Estimates for ideal, clean interfaces

TaS2 (0001) covered by Cr5B3 (112) by ML-predicted r2SCAN+rVV10 -> work of separation 2.36 J/m²
TiH2 (101) covered by Hf2Si (101) by ML-predicted r2SCAN+rVV10 -> work of separation 2.37 J/m²
Nb(110) on TiAl-ended Ti3AlC(001) (antiperovskite structure) by ML-predicted r2SCAN+rVV10 (remark: this method has passed no lab check, and failed one on pairs that react) -> work of separation 3.41 J/m²
YIr2 (100) covered by YPt3 (100) by ML-predicted r2SCAN+rVV10 -> work of separation 4.35 J/m²
CaCN2 (01-12) covered by Y2MoO6 (100) by ML-predicted r2SCAN+rVV10 -> work of separation 0.93 J/m²
RuAl (110) in contact with Ta-terminated ε-TaN-type TaN (0001) by ML-predicted r2SCAN+rVV10 (remark: this method has passed no lab check, and failed one on pairs that react) -> work of separation 5.43 J/m²
AgGaS2 (101) covered by CuAl (001) by ML-predicted r2SCAN+rVV10 (remark: this method failed a lab check: work of separation) -> work of separation 1.5 J/m²
hexagonal GaN (0001)B covered by RhSi (111) by ML-predicted r2SCAN+rVV10 (remark: this method failed a lab check: work of separation) -> work of separation 3.56 J/m²
P6/mmm YbSi2(11-20) on F-43m CdS(111)A by ML-predicted r2SCAN+rVV10 (remark: this method failed a lab check: work of separation) -> work of separation 1.24 J/m²
Ca (111) covered by Mo2C (101) by ML-predicted r2SCAN+rVV10 -> work of separation 2.47 J/m²
Co2MnSi (111) covered by PtAl (111) by ML-predicted r2SCAN+rVV10 -> work of separation 4.61 J/m²
Cmcm Hf3AlN(001) on P6/mmm HfB2(10-11) by ML-predicted r2SCAN+rVV10 -> work of separation 3.21 J/m²
P63/mmc Mg(10-10) on P-421c Pd4S(001) by ML-predicted r2SCAN+rVV10 -> work of separation 3.59 J/m²
Pd(111) on VSi2(0001) (C40 structure) by ML-predicted r2SCAN+rVV10 (remark: this method has passed no lab check, and failed one on pairs that react) -> work of separation 4.43 J/m²
Cu2CdSiSe4 (010) covered by Sc5Ge3 (0001) by ML-predicted r2SCAN+rVV10 (remark: this method failed a lab check: work of separation) -> work of separation 1.87 J/m²
I4/mcm Mo5Si3(110) on P4/mbm YB4(001) by ML-predicted r2SCAN+rVV10 -> work of separation 3.73 J/m²